Learned estimates of DFT results (not simulated directly)

Within ML-r2SCAN with HSE06's shift, melt-quenched amorphous BiAs (atomic ratio Bi:As = 73:27) (remark: a learned potential made the glass; this method failed a lab check) is found to have an estimated optical band gap E_g from the Tauc plot of 0.73 eV.